| Compound | Space group | Method | Tensile modulus [GPa] |
|---|---|---|---|
| Rb2Cr2S7 | P-1 | ML-r2SCAN meta-GGA | 18.9 |
| Mn1 Sr1 Y1 Zn1 | P4/nmm | ML-r2SCAN meta-GGA | 58 |
| MoOF4 | I4 | ML-r2SCAN meta-GGA | 27.3 |
| S3 Se3 Si1 Y8 | R-3m | ML-r2SCAN meta-GGA | 115 |
| O10 Si4 Zr1 | P-1 | ML-r2SCAN meta-GGA | 88 |
| K2 O6 Te1 W1 | P-43m | ML-r2SCAN meta-GGA | 54 |
| Ac3 S8 Tl4 Y1 | R-3m | ML-r2SCAN meta-GGA | 56 |
| LiRh3 | I4/mmm | ML-r2SCAN meta-GGA | 234 |
| Ag2 Ba2 Te3 | C2/m | ML-r2SCAN meta-GGA | 38.9 |
| PdSe₂ (palladium diselenide) | P-3m1 | ML-DFT (PBEsol) | 74 |
| Co4 La1 Pa2 | R-3m | ML-r2SCAN meta-GGA | 93 |
| Mn3 Ru1 Si4 Ti4 | P-4m2 | ML-r2SCAN meta-GGA | 264 |
| K2CoF4 | I4/mmm | ML-r2SCAN+U | 61 |
| Ca6 Ge1 Si7 Y2 | P4mm | ML-r2SCAN meta-GGA | 100 |
| Pt1 Zn1 Zr6 | Pmm2 | ML-r2SCAN meta-GGA | 94 |
| KRu4O6I | P6/mmm | ML-r2SCAN+rVV10 | 101 |